Estimated by a model fitted to DFT

1. wurtzite GaN in P63mc, complex of Lu at a site normally held by Ga and the Cl_i defect at nearest-neighbour separation: surrogate HSE06 charge-conserving binding energy for Lu_Ga(0) + Cl_i(-1) → Lu_Ga–Cl_i(-1) 0.61 eV
2. YF3 in Pnma, Sn in interstitial configuration [+2], orthorhombic: estimated r2SCAN hopping barrier for long-range diffusion 1.5 eV
3. rutile SnO2, P substituting for O in the first coordination shell of one B atom in place of a host Sn atom: estimated HSE06 binding energy at E_F = mid-gap 4.01 eV
4. monoclinic ZrO2, Fe_Zr substitutional defect and a single Sr atom replacing Zr on neighbouring sites: ML-predicted HSE06 (remark: shallow levels aren't counted) energy of the 0/-1 transition above the valence band top 1.15 eV
5. zinc-blende GaSb in F-43m, K_Ga-Sb_Ga pair: estimated HSE06 (remark: shallow levels aren't counted) ε(0/-1) referenced to the valence band edge 0.76 eV
6. monoclinic HfO2, one H atom in an interstitial position and Mo at a site normally held by Hf on neighbouring sites: ML-HSE06 complex binding energy for total charge 0 0.73 eV
7. zinc-blende InP in F-43m, complex of C substituting for P and a F_P substitution: estimated HSE06 binding energy (Fermi level at the conduction band's bottom) 0.24 eV
8. Sc2O3, vacancy-assisted F on O sites (with V_O), q = +3, bixbyite: ML-estimated r2SCAN energy barrier for diffusion (excluding formation) 1.07 eV
9. 2H-AlN, Li at a site normally held by Al directly beside a single Al vacancy: surrogate HSE06 (remark: shallow levels aren't counted) depth of the -2/-3 level below the CBM 2.7 eV
10. garnet Y3Al5O12, Co interstitial, q = +1: surrogate r2SCAN migration barrier 0.62 eV
11. Si2N2O in Cmc21, vacancy on the Si sublattice and the Na_i defect on neighbouring sites: surrogate HSE06 fixed-charge binding energy (q = -1) 3.44 eV
12. HfSiO4 in I41/amd, Ge on Si's site next to a vacancy of Hf: estimated HSE06 (remark: shallow levels aren't counted) ε(-4/-6) above the valence band maximum 6.83 eV
13. β-Ga2O3, 1NN complex of the I_O substitutional defect with the Ga vacancy: estimated HSE06 (remark: shallow levels aren't counted) position of the 0/-2 level above the VBM 2.55 eV
14. InGaZnO4 in P2/m, Al occupying one In site next to an empty Zn lattice site, an ordered alloy: ML-HSE06 (remark: shallow levels aren't counted) ε(+1/-2) above the valence band maximum 1.23 eV
15. zinc-blende GaAs, complex of interstitial Li and a Li interstitial: ML-HSE06 (remark: shallow levels aren't counted) transition level above valence band (+2/0) 1.26 eV
16. 2H-WSe2 in P63/mmc, magnesium substituting for tungsten next to zinc on the tungsten site: estimated HSE06 binding energy (positive if they attract) (Mg_W(-2) + Zn_W(-1) → Mg_W–Zn_W(-3)) 0.09 eV
17. diamond-cubic Ge in Fd-3m, V_Ge-N_i complex: estimated HSE06 (remark: shallow levels aren't counted) location of ε(+1/0) above the valence band edge 0.04 eV
18. β-Si3N4, single Ge atom replacing Si with the Ga_N substitutional defect as its nearest neighbour: ML-estimated HSE06 pair binding energy for a Fermi level at the conduction band's bottom -0.72 eV
19. bulk 2H-MoS2, nearest-neighbour configuration of O at an interstitial site and a single Se atom replacing S: ML-predicted HSE06 binding energy (positive if they attract) (between neutral defects) -0.07 eV
20. diamond cubic Si in Fd-3m, N_Si-Si_i pair: surrogate HSE06 (remark: shallow levels aren't counted) transition level above valence band (+1/-1) 0.66 eV
21. alpha-quartz SiO2 in P3221, F on O's site next to interstitial Fe: ML-estimated HSE06 binding energy with the Fermi level at mid-gap 0.62 eV
22. GeO2 in P42/mnm, interstitial Fe atom in charge state +1, rutile: ML-estimated r2SCAN migration barrier 0.47 eV
23. zinc-blende SiC, one Zr atom in place of a host C atom paired with the Na interstitial at nearest-neighbour distance: surrogate HSE06 binding energy of the pair in charge state +2 0.18 eV
24. bulk 2H-WS2, Ta on the W site next to substitutional Y on the W sublattice: surrogate HSE06 binding energy, neutral complex from neutral partners 0.34 eV
25. wurtzite BeO, complex of interstitial vanadium and interstitial K: ML-estimated HSE06 E_bind ((K(i)–vanadium(i))^× from K(i)^• + vanadium(i)′, positive = bound) 1.75 eV
26. cubic Y2O3 in Ia-3, Sn on the Y sublattice adjacent to a vacancy left by a missing Y atom: ML-HSE06 charge-conserving binding energy for Sn_Y(+1) + v_Y(-3) → Sn_Y–v_Y(-2) 1.07 eV
27. θ-Al2O3, extra H atom between lattice sites directly beside a single Se atom replacing O: ML-estimated HSE06 reaction energy gain for Se_O(0) + H_i(+1) → Se_O–H_i(+1) 0.32 eV
28. cubic BN, N monovacancy paired with an extra Fe atom between lattice sites at nearest-neighbour distance: surrogate HSE06 complex binding energy for total charge +1 3.15 eV
29. wurtzite ZnO in P63mc, complex of copper substituting for zinc and germanium replacing a zinc atom: ML-HSE06 binding energy (positive if they attract) (between neutral defects) 0.62 eV
30. diamond (C), nearest-neighbor pair of a N_i interstitial and Zn in place of one C atom: surrogate HSE06 (remark: shallow levels aren't counted) charge transition level (0/-1) below the conduction band minimum 3.11 eV
31. HfZrO4 in Pc, vacant Zr site and Na substituting for Zr side by side, an ordered alloy: surrogate HSE06 defect-pair binding energy for Na_Zr(-1) + v_Zr(0) → Na_Zr–v_Zr(-1) 1.41 eV
32. zinc-blende AlAs in No. 216, As monovacancy paired with a vanadium interstitial defect: estimated hybrid DFT (HSE06) (remark: shallow levels aren't counted) acceptor ionization energy (0/-) 1.8 eV